Surrogate-model predictions for possibly hypothetical materials (not simulated directly)

With ML-r²SCAN, we obtain for CsAl3CdF12 (space group No. 2) a minimum lattice thermal conductivity of 0.93 W/(m K).